Estimates for ideal, clean interfaces

| formula | method | remark | work of separation [J/m²] |
|---|---|---|---|
| film of cubic SrMg (110) on hexagonal Hf5Al3N (10-10) | surrogate r2SCAN+rVV10 | - | 2.01 |
| Im-3m K(110) on Pm-3m HoRh(110) | surrogate r2SCAN+rVV10 | - | 0.82 |
| P63/mmc Co(0001) on P312 SrGeTeO6(11-22) | surrogate r2SCAN+rVV10 | this method failed a lab check: work of separation | 1.83 |
| film of hexagonal Si3N4 (10-10) on orthorhombic Ca2Ge (001) | surrogate r2SCAN+rVV10 | - | 2.79 |
| film of C49 ZrSi2 (010) on D03 LaMg3 (110) | surrogate r2SCAN+rVV10 | - | 2.5 |
| film of hexagonal Ru (0001) on cubic Cs2PbCl6 (100) | surrogate r2SCAN+rVV10 | this method failed a lab check: work of separation | 0.51 |
| film of orthorhombic Ca3SiO (001) on trigonal MgBr2 (0001) | surrogate r2SCAN+rVV10 | - | 0.4 |
| Fm-3m Al(110) on Pna21 BiInO3(100) | surrogate r2SCAN+rVV10 | this method failed a lab check: work of separation | 1.83 |
| film of rhombohedral Ti2O3 (01-12) on trigonal SiO2 (10-10) | surrogate r2SCAN+rVV10 | this method failed a lab check: work of separation | 3.74 |
| film of face-centered cubic Ag (110) on hexagonal YGa2 (11-20) | surrogate r2SCAN+rVV10 | - | 2.02 |
| film of L12 NbIr3 (110) on tetragonal W5Si3 (110) | surrogate r2SCAN+rVV10 | - | 5.34 |
| P63/mmc Ru(0001) on P21 Te2O5(001) | surrogate r2SCAN+rVV10 | this method failed a lab check: work of separation | 1.49 |
| film of cubic SrTiO3 (110) on columbite MgNb2O6 (010) | surrogate r2SCAN+rVV10 | - | 1.44 |
| Im-3m W(100) on Pm-3m TiTc(111) | surrogate r2SCAN+rVV10 | - | 6.35 |
| film of hexagonal AlB2 (10-12) on tetragonal AlInAs2 (001) [zincblende (100)] | surrogate r2SCAN+rVV10 | this method failed a lab check: work of separation | 1.62 |
| film of bcc K (110) on hexagonal Nb4AlC3 (0001) | surrogate r2SCAN+rVV10 | - | 0.87 |